A fitted model's guesses (not first-principles results)

We ran ML-r²SCAN shifted to the HSE06 gap + SOC on TaHTe2 (space group R3m) and found that its direct absorption onset at α = 10 μm⁻¹ is 2.1 eV.

When orthorhombic In₂Mg₃Rb₂S₉Te (space group Pma2) is calculated with ML-r²SCAN+rVV10 shifted to the HSE06 gap, the direct absorption onset at α = 10 μm⁻¹ is 3.2 eV.

When monoclinic S₃Sn₂Tl₂ (space group C2/c) is calculated with ML-r²SCAN+rVV10 shifted to the HSE06 gap, the direct absorption onset at α = 10 μm⁻¹ is 2.1 eV.

We ran ML-r²SCAN+rVV10 shifted to the HSE06 gap on tetragonal GaKSe₂ (space group I-4m2) and found that its direct absorption onset at α = 10 μm⁻¹ is 3.5 eV.

We ran ML-r²SCAN+rVV10 shifted to the HSE06 gap on C10H12N4OS (space group P-1) and found that its direct absorption onset at α = 10 μm⁻¹ is 4.0 eV.

When cubic K₂MgO₆Ru₂ (space group P2₁3) is calculated with ML-r²SCAN shifted to the HSE06 gap, the direct absorption onset at α = 10 μm⁻¹ is 2.3 eV.

When RbTl2NpF8 (space group I-4m2) is calculated with ML-r²SCAN shifted to the HSE06 gap, the direct absorption onset at α = 10 μm⁻¹ is 2.5 eV.

When cubic K₂O₁₂Te₃Ti (space group I-43m) is calculated with ML-r²SCAN shifted to the HSE06 gap, the direct absorption onset at α = 10 μm⁻¹ is 4.4 eV.

When orthorhombic LaRhSe₃ (space group Pnma) is calculated with ML-r²SCAN+rVV10 shifted to the HSE06 gap, the direct absorption onset at α = 10 μm⁻¹ is 1.5 eV.

When rhombohedral NiO₂₄P₆Sb₂Ta₃ (space group R3) is calculated with ML-r²SCAN+U shifted to the HSE06 gap, the direct absorption onset at α = 10 μm⁻¹ is 1.5 eV.

When triclinic Cu₂NiO₈P₂ (space group P1) is calculated with ML-r²SCAN+U shifted to the HSE06 gap, the direct absorption onset at α = 10 μm⁻¹ is 3.8 eV.

We ran ML-r²SCAN+rVV10 shifted to the HSE06 gap on triclinic H₁₆S₄Se₁₀ (space group P-1) and found that its direct absorption onset at α = 10 μm⁻¹ is 2.9 eV.

We ran ML-r²SCAN+U shifted to the HSE06 gap on orthorhombic Ba₅O₁₄P₅ (space group Ama2) and found that its direct absorption onset at α = 10 μm⁻¹ is 3.1 eV.

We ran ML-r²SCAN shifted to the HSE06 gap on orthorhombic Al₅P₃S₃ (space group Pmm2) and found that its direct absorption onset at α = 10 μm⁻¹ is 4.4 eV.

We ran ML-r²SCAN+rVV10 shifted to the HSE06 gap on triclinic C₉H₁₂N₄O (space group P-1) and found that its direct absorption onset at α = 10 μm⁻¹ is 4.3 eV.

When monoclinic FNO (space group P2₁/c) is calculated with ML-r²SCAN+rVV10 shifted to the HSE06 gap, the direct absorption onset at α = 10 μm⁻¹ is 4.9 eV.